Approximate values: calculated results with some random noise added.

Note that the approximate hybrid DFT (HSE06) metastable donor ionization energy (+/0) for the V_O-Mg_Zn associate in InGaZnO4 (P2/m, monoclinic, an ordered alloy) is 0.01 eV.
Turning to β-Al0.5In0.5GaO3/β-Ga2O3 on β-Ga2O3(001), the approximate dielectric-dependent hybrid + spin-orbit coupling conduction band offset ΔE_c (positive if lower in the first layer) amounts to about 0.01 eV.
In the case of the interface of Si0.5Ge0.5 on Si(001) (remark: the alloy is an ordered stand-in), the conduction band offset ΔE_c (positive if lower in Si) from approximate hybrid DFT (HSE06) is 0.06 eV.
The conduction band offset ΔE_c (positive if lower in Ge) obtained with approximate hybrid DFT (HSE06) for the interface of GaAs on Ge(110) is 0.07 eV.
Approximate hybrid DFT (HSE06) puts the binding energy E_b (neutral pair from neutral constituents, isolated defects minus complex) for the F_i-C_O associate in alpha-quartz SiO2 (remark: C_O–F_i can rearrange into a lower defect; F_i can rearrange into a lower defect) at 4.31 eV.
Q: What is the approximate r²SCAN+rVV10 with HSE06 band edges valence band offset ΔE_v (positive if lower in the top layer) for GaS on BiBrTe (remark: this method failed a lab check: barrier for holes)? A: about 0.97 eV.
For the segregation energy at the most favorable site of Mo in the Al matrix (T = 750 K), approximate DFT (r2SCAN) yields about -0.7 eV.
Estimated (2+/0) charge transition level above the VBM for the Zr_In-C_O associate in bixbyite In2O3 (Ia-3, cubic) (remark: C_O–Zr_In(+2) has rearranged away from the named sites) (approximate DFT (r2SCAN)): 1.55 eV.
For a Mo Σ3(111) grain boundary with a vacancy at the tight site, approximate r²SCAN (Ansatz, on a learned potential's structure, mesh ang: 23) gives the per-defect segregation energy as -2.9 eV.
Note on C on Al's site next to N on O's site in α-Al2O3 (R-3c) (remark: C_Al–N_O(-4) has rearranged away from the named sites; C_Al–N_O(-4) may not be converged; the host may rearrange around C_Al–N_O(-4)): (3-/4-) charge transition level above the VBM with approximate hybrid DFT (HSE06) is 7.61 eV.
Note that the approximate r²SCAN+rVV10 W_sep for the CaMg2As2(10-11) (P-3m1)/SiO2(100) (P4_12_12) interface is 1.02 J m⁻².
With approximate hybrid DFT (HSE06), the (2+/+) charge transition level above the VBM for the Ti_Hf-Ga_Hf associate in HfZrO4 (Pc, monoclinic, an ordered alloy) (remark: the host may rearrange around Ga_Hf–Ti_Hf(+1); the host may rearrange around Ga_Hf–Ti_Hf(+2)) is about 0.29 eV.
The value we adopt for the approximate DFT (r2SCAN) metastable (2-/3-) charge transition level above the VBM of the P_Si-Ge_Si associate in β-Si3N4 (P6_3/m, hexagonal) (remark: Ge_Si–P_Si(-3) has rearranged away from the named sites; some electrons of Ge_Si–P_Si(-3) may be the host's own) is about 3.9 eV.
We report the approximate DFT (r2SCAN) E_b(sol–vac) (attraction positive) for vacancy-assisted diffusion of substitutional Cu on Rh sites in fcc Rh as 0.04 eV.
The short answer is that the approximate r²SCAN (VASP, on a learned potential's structure, coarse mesh) per-defect segregation energy for a (10-13) grain boundary in Ru with C in hole 1 is about -1.2 eV.
